Properties predicted by machine learning for materials that may not exist (not simulated directly).

Ba15 Hg3 Nb10 Ni2 O45 [P-1], (211) surface by ML-DFT-r2SCAN => valence band maximum below the vacuum level 5.08 eV
Bi3TeS6 [P-1], at 300 K by ML-r2SCAN+rVV10 => isotopically pure κph 0.76 W/(m K)
CaxPb1−xZrO3 (x = 0.5)/SrSnO3 heterojunction, coherently strained to (001)-oriented KTa0.5Nb0.5O3 by an ML model of a dielectric-dependent hybrid + SOC (remark: this method failed a lab check) => valence band lineup (first layer measured from the second layer) 1.79 eV
boron monophosphide [R3m] by ML-r2SCAN and r2SCAN+rVV10 => optical dielectric constant 8.7
trigermanium tetranitride [I-43d] by ML-DFT-r2SCAN => shear modulus of elasticity 112 GPa
NaCuPaSe3 [Cmcm], (010) surface by ML-DFT-r2SCAN => valence band maximum below the vacuum level 2.85 eV
YScO3/CaHfxSn1−xO3 (x = 0.75) heterojunction, coherently strained to (001)-oriented KTa0.75Nb0.25O3 by an ML model of a dielectric-dependent hybrid + SOC (remark: this method failed a lab check) => valence band lineup (first layer measured from the second layer) 0.66 eV
YHfAl10Pt4 [R3m] by ML-DFT-r2SCAN => electron-phonon resistivity at 300 K 21.2 uOhm cm
AgGdRu2O6 [C2/m] by ML-DFT-r2SCAN => formation enthalpy -1.61 eV/atom
O7 Zn1 Zr3 [Cc] by ML-DFT-HSE06 => optical dielectric constant 4.29
Pd2 Tl3 [R-3c], (01-12) surface by ML-DFT-r2SCAN => work function 3.87 eV
Al8 Co3 Cu4 Ru9 Sc12 [Amm2] by ML-DFT-r2SCAN => ωp 2.17 eV
B14 Zn1 Zr13 [R-3] by ML-DFT-r2SCAN => formation enthalpy -0.80 eV/atom
ordered CdSn0.5Ge0.5P2 [I-4], Li substituting for Cd by ML-DFT-HSE06 (remark: further charges may be stable) => acceptor level (0/−) above Ev 0.01 eV
Y2AgScSe5 [Cmc21] by ML-r2SCAN+rVV10 => conduction-band effective mass 0.73 m₀
Pb (111)/Sr-terminated SrZrO3 (010) by ML-r2SCAN+rVV10 with HSE06 band edges => electron barrier height 2.18 eV